ML-r2SCAN predicts that tetragonal ZnIn14Sn in P4/mmm has a universal anisotropy index A^U of 2.40.

ML-r2SCAN predicts that MgZr2 in P6/mmm has a universal anisotropy index A^U of 0.32.

ML-r2SCAN+rVV10 gives triclinic C8H12BrNpO3 in P1 a universal anisotropy index A^U of 2.05.

ML-r2SCAN predicts that rhombohedral Cr15Ta16WO88 in R3m has a universal anisotropy index A^U of 0.75.

ML-r2SCAN predicts that tetragonal Y5Mg12Sc8Sn25 in P4/nmm has a universal anisotropy index A^U of 0.222.

ML-r2SCAN gives tetragonal SrRh2BP in I4mm a universal anisotropy index A^U of 1.70.

ML-r2SCAN predicts that orthorhombic La3AgAu3 in Imm2 has a universal anisotropy index A^U of 1.00.

ML-r2SCAN gives orthorhombic YMg6Cu6 in Immm a universal anisotropy index A^U of 0.41.

ML-r2SCAN+U gives MnMo3O8 in Cm a universal anisotropy index A^U of 1.22.

ML-r2SCAN+rVV10 predicts that trigonal InGaNiSe2S2 in P31m has a universal anisotropy index A^U of 1.90.

ML-r2SCAN predicts that hexagonal Mn3Nb2Si in P63/mmc has a universal anisotropy index A^U of 0.056.

ML-r2SCAN gives Ti2Ni3Ga in P-3m1 a universal anisotropy index A^U of 1.05.

ML-r2SCAN gives tetragonal Y3TaRh4 in P4/mmm a universal anisotropy index A^U of 0.154.

ML-r2SCAN predicts that tetragonal PdYMgAu in P4mm has a universal anisotropy index A^U of 0.248.

ML-r2SCAN predicts that monoclinic Sr3Ni2In4 in C2/m has a universal anisotropy index A^U of 1.37.

ML-r2SCAN predicts that tetragonal Ho2H3 in I4/mmm has a universal anisotropy index A^U of 0.60.

ML-r2SCAN predicts that tetragonal Y6CuAl5 in P-42m has a universal anisotropy index A^U of 2.59.

ML-r2SCAN+rVV10 predicts that monoclinic Cs2BaUSe4 in P2/m has a universal anisotropy index A^U of 1.05.

ML-r2SCAN predicts that orthorhombic SrLa3GaSi3 in Pmm2 has a universal anisotropy index A^U of 0.29.

ML-r2SCAN+U gives Mn3O2Cl4 in P21/c a universal anisotropy index A^U of 0.91.

ML-r2SCAN gives La2NiCuZn4 in Amm2 a universal anisotropy index A^U of 1.69.

ML-r2SCAN gives monoclinic MgCu6Al2 in C2/m a universal anisotropy index A^U of 7.7.

ML-r2SCAN predicts that hexagonal Sr2Ca3Si7 in P-62m has a universal anisotropy index A^U of 0.097.

ML-r2SCAN predicts that tetragonal Cu9ZnSn2 in P4/mmm has a universal anisotropy index A^U of 1.15.

ML-r2SCAN gives YMg in Cmcm a universal anisotropy index A^U of 3.0.

ML-r2SCAN+rVV10 gives monoclinic Sr9Be6Bi2Sb13As in C2/m a universal anisotropy index A^U of 0.51.

ML-r2SCAN gives rhombohedral SrAuCu2 in R-3m a universal anisotropy index A^U of 1.42.

ML-r2SCAN predicts that Zn12CoPtAu4 in P63/mmc has a universal anisotropy index A^U of 1.21.

ML-r2SCAN predicts that cubic AlCu4Ag in F-43m has a universal anisotropy index A^U of 0.169.

ML-r2SCAN gives triclinic Mg5Nb6GaO14 in P-1 a universal anisotropy index A^U of 0.53.

ML-r2SCAN predicts that SrCo4Ge6 in I-42m has a universal anisotropy index A^U of 0.78.

ML-r2SCAN+rVV10 predicts that monoclinic Rb2MgPaSe4 in P2/m has a universal anisotropy index A^U of 0.83.